Calculated results with some random noise added

Compound, Symmetry, System, Functional, Remark, Ε(0/-2) − E_V [eV]
α-Al2O3, R-3c, Cl at a site normally held by O and one N atom in place of a host O atom on neighbouring sites, approximate HSE06, the host may rearrange around Cl_O–N_O(-2); at or just beyond a band edge in HSE06, 8.36